At the ML-DFT-r2SCAN level, Ca2La2MgZr3O12 (P1) shows a largest longitudinal piezoelectric charge coefficient of 3.7 pC/N.